Machine-learning estimates, not calculations

According to estimated r2SCAN+rVV10, rhombohedral LiPb(01-12) on a cubic LuNiSb(110) substrate (remark: this method failed a lab check: work of separation) has a W_sep of 1.43 J/m2.
At the estimated r2SCAN+rVV10 level, hexagonal TiB2(10-12) on a tetragonal Sr4P2O(001) substrate (remark: this method failed a lab check: work of separation) shows a W_sep of 1.59 J/m2.
According to estimated r2SCAN+rVV10, tetragonal TiAl(101) on a cubic ZrO2(111) substrate (remark: this method failed a lab check: work of separation) has a W_sep of 1.83 J/m2.
At the estimated r2SCAN+rVV10 level, hexagonal Ta2AlC(0001) on an α-Ti3SiC2(0001) substrate shows a W_sep of 6.09 J/m2.
According to estimated r2SCAN+rVV10, hexagonal Ru(10-11) on a cubic Sr3SnO(100) substrate has a W_sep of 2.42 J/m2.
According to estimated r2SCAN+rVV10, fcc Al(110) on a monoclinic Bi2In4S9(100) substrate (remark: this method failed a lab check: work of separation) has a W_sep of 0.68 J/m2.
According to estimated r2SCAN+rVV10, rhombohedral TlBiTe2(0001) on an orthorhombic Ag2BaSnS4(010) substrate has a W_sep of 0.3 J/m2.
At the estimated r2SCAN+rVV10 level, Y2SiO5(001) (X2 oxyorthosilicate type) covered by Re(0001) (remark: this method failed a lab check: a work of adhesion's change between two substrates) shows a W_sep of 1.06 J/m2.
At the estimated r2SCAN+rVV10 level, fcc Rh(100) on a Heusler Co2FeSi(100) substrate shows a W_sep of 6.27 J/m2.
According to estimated r2SCAN+rVV10, monoclinic Co2Al9(101) on a bcc Mo(100) substrate has a W_sep of 4.38 J/m2.
At the estimated r2SCAN+rVV10 level, orthorhombic CaAg(001) on a monoclinic Ni3Sn4(20-1) substrate shows a W_sep of 1.93 J/m2.
According to estimated r2SCAN+rVV10, cementite-type Cr3C(010) on a rhombohedral InF3(01-12) substrate (remark: this method failed a lab check: work of separation) has a W_sep of 2.26 J/m2.
According to estimated r2SCAN+rVV10, ZrO2(110) (polar orthorhombic hafnia structure) covered by Co(0001) (remark: this method failed a lab check: a work of adhesion's change between two substrates) has a W_sep of 1.71 J/m2.
According to estimated r2SCAN+rVV10, NiAl(110) on BaSO4(100) (baryte structure) (remark: this method failed a lab check: a work of adhesion's change between two substrates) has a W_sep of 0.49 J/m2.
According to estimated r2SCAN+rVV10, orthorhombic Rh2S3(100) on an orthorhombic SrH2(001) substrate has a W_sep of 1.19 J/m2.
At the estimated r2SCAN+rVV10 level, cubic ZnAl2O4(110) on an orthorhombic Sb2Se3(100) substrate shows a W_sep of 0.65 J/m2.
At the estimated r2SCAN+rVV10 level, orthorhombic YGe(001) on a cubic V3Sb(110) substrate shows a W_sep of 3.39 J/m2.
According to estimated r2SCAN+rVV10, tetragonal Ir3Si(110) on a cubic CoGa(110) substrate has a W_sep of 4.44 J/m2.
According to estimated r2SCAN+rVV10, Pm-3m ScRh3(100) on P4/nmm Bi2OS2(001) (remark: this method failed a lab check: work of separation) has a W_sep of 2.78 J/m2.
At the estimated r2SCAN+rVV10 level, hexagonal WC(10-11) on a cubic FeCo(110) substrate shows a W_sep of 4.44 J/m2.
At the estimated r2SCAN+rVV10 level, cubic FeNi3(100) on an olivine-type Ca2GeO4(100) substrate (remark: this method failed a lab check: work of separation) shows a W_sep of 0.85 J/m2.
According to estimated r2SCAN+rVV10, tetragonal TiAl3(001) on a monoclinic Sc2Si2O7(110) substrate (remark: this method failed a lab check: work of separation) has a W_sep of 1.28 J/m2.
According to estimated r2SCAN+rVV10, Zr-terminated CaZrO3(010) (orthorhombic perovskite type) covered by K(110) (remark: this method failed a lab check: a work of adhesion's change between two substrates) has a W_sep of 0.62 J/m2.
At the estimated r2SCAN+rVV10 level, ZnTiO3(10−14) (ilmenite type) covered by Os(0001) (remark: this method failed a lab check: a work of adhesion's change between two substrates) shows a W_sep of 1.78 J/m2.